Machine-learning estimates, not calculations

Formula & Method & Remark & Work of separation [J/m²] \\
\hline
interface between Ca(111) and B-terminated YB2(0001) & surrogate r2SCAN+rVV10 & this method has passed no lab check, and failed one on pairs that react & 3.8 \\
I4/mmm TiH2(112) on R-3m CaCN2(01-12) & surrogate r2SCAN+rVV10 & this method failed a lab check: work of separation & 1.1 \\
Pm-3m AuZn(100) on top of Im-3m W(111) & surrogate r2SCAN+rVV10 & - & 3.8 \\
F-43m AlAs(100) on top of I-4 ZnIn2Te4(100) & surrogate r2SCAN+rVV10 & - & 1.8 \\
Fm-3m Cu(110) on top of P212121 BaSiO3(001) & surrogate r2SCAN+rVV10 & this method failed a lab check: work of separation & 0.8 \\
P-6m2 WC(10-10) on top of P4/mmm CoPt(001) & surrogate r2SCAN+rVV10 & - & 5 \\
Im-3m Mo(100) on Pm-3m HoHg(100) & surrogate r2SCAN+rVV10 & - & 3.5 \\
P42/mnm V8N(100) on P4/mmm MnAl(001) & surrogate r2SCAN+rVV10 & - & 4.7 \\
P63mc ZnO(0001)A on top of R-3 CrBr3(0001) & surrogate r2SCAN+rVV10 & - & 0.4 \\
Fm-3m NiSi2(111) on F-43m GaP(111)B & surrogate r2SCAN+rVV10 & this method failed a lab check: work of separation & 1.7 \\
Fm-3m TiN(100) on top of I41/amd MoB(001) & surrogate r2SCAN+rVV10 & - & 3.8 \\
I-42d MgSiAs2(110) on top of I4/mmm La2O2Te(102) & surrogate r2SCAN+rVV10 & - & 0.8 \\
F-43m ScAuSn(110) on I-42d CuInTe2(110) & surrogate r2SCAN+rVV10 & - & 1.6 \\
Pm-3m LaB6(111) on top of Pm-3m SrMg(100) & surrogate r2SCAN+rVV10 & - & 1.4 \\
P-31c Ti6O(0001) on top of F-43m CuI(111)B & surrogate r2SCAN+rVV10 & this method failed a lab check: work of separation & 2.1 \\
P-6m2 NbN(10-10) on top of Fm-3m CsH(100) & surrogate r2SCAN+rVV10 & this method failed a lab check: work of separation & 0.5 \\
P63/mmc Mo2GaC(0001) on top of P21/m Ir4Si5(001) & surrogate r2SCAN+rVV10 & - & 4.6 \\
F-43m AlAs(110) on Pnma LaScO3(100) & surrogate r2SCAN+rVV10 & - & 1.9 \\
I41md NbP(001) on top of Pnma PdSi(101) & surrogate r2SCAN+rVV10 & - & 3.7 \\
I4/mmm TaNi2(001) on top of F-43m ZrCoBi(100) & surrogate r2SCAN+rVV10 & this method failed a lab check: work of separation & 3.3 \\
Mo(110) on CeO2(111) (fluorite structure) & surrogate r2SCAN+rVV10 & this method failed a lab check: a work of adhesion's change between two substrates & 2.6 \\
NiAl(110) on N-ended MoN(11−20) (δ-MoN structure) & surrogate r2SCAN+rVV10 & this method has passed no lab check, and failed one on pairs that react & 1.6 \\
Pm-3m FeRh(110) on top of P3121 AlAsO4(01-12) & surrogate r2SCAN+rVV10 & this method failed a lab check: work of separation & 1.9 \\
P-4m2 AlInAs2(100) [zincblende (110)] on top of Fd-3m Bi2Sn2O7(110) & surrogate r2SCAN+rVV10 & - & 1 \\
Pm-3m YPd3(110) on top of Fm-3m VH2(110) & surrogate r2SCAN+rVV10 & - & 3.1 \\
Pm-3m ScPd3(110) on top of Fm-3m NaCl(100) & surrogate r2SCAN+rVV10 & this method failed a lab check: work of separation & 0.8 \\
Fm-3m Pt(100) on P4/nmm LaCuOSe(101) & surrogate r2SCAN+rVV10 & this method failed a lab check: work of separation & 2 \\
Ce(111) on MgCO3(10−14) (calcite structure) & surrogate r2SCAN+rVV10 & this method failed a lab check: a work of adhesion's change between two substrates & 0.8 \\
Fm-3m Ag(111) on top of R-3c Zr3O(0001) & surrogate r2SCAN+rVV10 & - & 2.9 \\
Pm-3m TbZn(100) on top of I4/mmm WSi2(001) & surrogate r2SCAN+rVV10 & - & 3.5 \\
Fm-3m Rb2S(110) on top of R-3c NdAlO3(01-12) & surrogate r2SCAN+rVV10 & - & 1 \\
Cmcm YGe(010) on top of Im-3m Mo(111) & surrogate r2SCAN+rVV10 & - & 3.1 \\